Ag2HgSiS4 in I-4 by ML-r²SCAN -> high-frequency dielectric constant 6.81
Ba2Sm3SiAg6BiS13 in P63 by ML-r²SCAN (remark: without LO-TO splitting) -> ω_max(Γ) 484 1/cm
ScHfNiSi2 in C2/m by ML-r²SCAN -> bulk modulus K 148 GPa
a-Ni₆₃Si₁₇P₁₅Cr₅ by ML-r²SCAN (remark: a learned potential made the glass) -> E_form -0.38 eV per atom
film of L12 VRh₃(111) on hexagonal ZrNi₃(0001), fit 2 by ML-r2SCAN+rVV10 (remark: this method failed a lab check) -> work of interfacial separation 5.01 J/m²
GaAs/HgₓZn₁₋ₓSe (x = 0.3125) interface, coherently strained to (001)-oriented GaAs by ML-HSE06 + spin-orbit coupling (remark: this method failed a lab check) -> conduction band offset (second layer relative to the first layer) -0.53 eV
KPbZrCl₆ in Cc, monoclinic by ML-r2SCAN+U+rVV10 -> estimated energy gap 1.40 eV
TmSeF in P4/nmm, tetragonal, europium at the thulium position by ML-r2SCAN with HSE06 band edges (remark: further charges may be stable; 4f levels left out) -> charge-state transition level (+/0) referenced to the VBM 0.03 eV
film of trigonal Ni₂In₃(011̄1) on cubic CdSe(100) by ML-r2SCAN+rVV10 (remark: this method failed a lab check) -> work of interfacial separation 1.10 J/m²
ZnIn₂Cl₄ in P2₁, monoclinic by ML-r2SCAN+rVV10 -> hole effective mass 1.42 m0
Re in P63/mmc, dilute In solute by ML-r²SCAN -> solution energy relative to the elemental solute 1.60 eV
Ti4Ga10Cu3Ag3 in Ibam by ML-r2SCAN, quasi-harmonic to first order -> mean linear thermal expansion coefficient at room temperature from r2SCAN 15.1 ×10⁻⁶ K⁻¹
MgGa₂Se₂S₂ in Cccm, orthorhombic by ML-r²SCAN -> high-frequency dielectric constant 5.61
film of cubic GaP(110) on tetragonal TiAl(101) by ML-r2SCAN+rVV10 (remark: this method failed a lab check) -> work of interfacial separation 2.16 J/m²
AuP₅S₈(101) surface in C2, monoclinic by an ML model of the study of adsorption in HSE06+D4 (starting from r2SCAN+rVV10's structures) -> energy of adsorption of hydrogen from D4-corrected HSE06 0.14 eV
Y₃Pt₁₂Zn in P4/mmm, tetragonal by ML-r²SCAN -> formation energy per atom -0.87 eV per atom